Task: estimate the ML-r²SCAN shifted to the HSE06 gap result for Fr4Re6O13 [C2/c].
Answer: refractive index at a wavelength of 589 nm 2.5

Q: What does ML-r²SCAN+U+rVV10 give for RbVCl3 [P-3]?
A: The estimated derivative of the smallest direct gap with respect to ln V is 0.4 eV.